Q: What does ML-RPBE give for the (111) surface of LaPt2 (Fd-3m)?
A: The adsorption energy of N by RPBE is -0.50 eV.

Q: What does an ML model of the study of adsorption in HSE06+D4 (starting from r2SCAN's structures) give for the (0001) surface of Mg3Ag2B5Ir5 (P-31m)?
A: The adsorption energy of HCOO by HSE06+D4 is -1.29 eV.

Task: estimate the ML model of the study of adsorption in HSE06 (starting from r2SCAN's structures) result for the (110) surface of TiMgC2 (P4/nmm).
Answer: adsorption energy of CO by HSE06 -1.76 eV

Q: What does ML-RPBE give for the (11-21) surface of TbV3InAgAu3 (P-62m)?
A: The adsorption energy of CH3 by RPBE is 0.36 eV.

Q: What does an ML model of the study of adsorption in HSE06 (starting from r2SCAN's structures) give for the (0001) surface of Sc6Ge (P-31m)?
A: The adsorption energy of OH by HSE06 is -2.81 eV.

Q: What does ML-RPBE give for the (100) surface of Ca3InN3 (P21/c)?
A: The adsorption energy of H by RPBE is -0.86 eV.

Q: What does ML-RPBE give for the (332) surface of Sc3Se4 (I-43m)?
A: The adsorption energy of O by RPBE is -1.88 eV.

Task: estimate the ML-RPBE result for the (101) surface of AlIrNb2O8 (P-421m).
Answer: adsorption energy of H by RPBE -0.85 eV

Q: What does an ML model of the study of adsorption in HSE06 (starting from r2SCAN's structures) give for the (100) surface of Ca6HfS8 (Fm-3m)?
A: The adsorption energy of S by HSE06 is 0.36 eV.

Q: What does an ML model of the study of adsorption in HSE06+D4 (starting from r2SCAN's structures) give for the (001) surface of Zr32BSi24N7 (P4/mmm)?
A: The adsorption energy of H by HSE06+D4 is -0.42 eV.

Task: estimate the ML-RPBE result for the (210) surface of ZrTa2Cr2Si10 (P-421c).
Answer: adsorption energy of N by RPBE -0.92 eV

Q: What does ML-RPBE give for the (0001) surface of InSc12 (P63/m)?
A: The adsorption energy of H by RPBE is -1.09 eV.

Q: What does ML-RPBE give for the (130) surface of TmHf3SnS8 (Cmcm)?
A: The adsorption energy of N by RPBE is 0.32 eV.

Task: estimate the ML-r2SCAN result for the (110) surface of MnRh2 (Immm).
Answer: adsorption energy of F by r2SCAN -0.60 eV

Task: estimate the ML-RPBE result for the (411) surface of Pr3Pd4Ga4 (I-43m).
Answer: adsorption energy of H by RPBE -0.52 eV

Task: estimate the ML-RPBE result for the (111) surface of Y4IrIn (F-43m).
Answer: adsorption energy of CO by RPBE -2.27 eV